Estimates, from a fitted model

For each compound: ML-estimated band gap [eV]; ML-estimated atomic volume Ω [Å³ per atom]
Zn0.98Ba0.02S | 3.6 20
Na2PtBr6 | 1.7 29
Dy3LuS6 | 2.2 22
NiF0.05Cl1.95 | 3.5 20
K0.92Na0.08Sb | 0.9 38
BaCl1.97Br0.03 | 7.8 30
La3Te(ClO2)3 | 4.0 17.4
Ni(CO)2 | 2.6 12.7